Surrogate-model predictions

When Cs2CaSb2S6 (P21/c) is calculated with ML-DFT (r2SCAN), the electronic permittivity by r2SCAN is 4.6.

When Ag3SnF7 (Cm, no. 8) is calculated with ML-hybrid DFT (HSE06), the electronic permittivity is 2.6.